Formula	Symmetry	Theory	Ideal solar cell efficiency for a 0.5 μm thick absorber with direct absorption only [%]
CuO4PbSr	P212121	ML-r2SCAN shifted to the HSE06 gap+SOC	18.6